Predictions of a model fitted to DFT for materials that may not exist.

compound; functional; density ρ [g/cm³]
amorphous Si22.7La16.5O41.9N18.8; an ML model of a learned potential; 4.5
amorphous Al-Si-Ta-O (cation ratio Al:Si:Ta = 44:39:17); an ML model of a learned potential; 3.4
amorphous Ga72Ta18Al10 oxide; an ML model of a learned potential; 4.9
amorphous Sb54Al46 oxynitride with 22% N; an ML model of a learned potential; 4.4